Approximate values from a learned model for known or invented materials:

* Li9GaIr2O9 (P6_3/m): ML-r²SCAN shifted to the HSE06 gap birefringence at long wavelengths 0.170
* Sr2AgCuS2F2 (P-4m2): ML-r²SCAN shifted to the HSE06 gap birefringence at long wavelengths 0.072